Estimates, from a fitted model

compound | ML-estimated static permittivity
La0.4Ca0.6MnO3, 29
LuAl2O4, 11
YCo2Br9, 5.5
Ge5O(AsO4)6 (R-3), 6.8
Ir0.2N0.8, 10
Cs0.85K0.15O1.87, 6.5
HfNbFeO6, 28
NaNiF2.76Br0.24, 6.5
K2NaI3, 5.9
Ba1.5Ca0.5TbNbCe0.018O6.04, 40
BeGaSiO4(OH), 7.0
RbScGe6O8, 13
MgBi2Se4, 72
BaHf(GeO3)3, 9
SrGd2CuO5, 19
Ba2La0.036NbInS0.6054O5.4486 (Fm-3m), 32
Ir0.57Sn0.43O2, 14
Ga2Ni4Ge2O11, 10
Al6Cd4TeO12, 7.4
NbNCl8O, 5.0
Ba2In0.95Fe0.05NbMo0.02O6.06, 32
Sr3CoSnO6, 13
GaAl(BO3)2, 9
Sr2SmNbO6, 30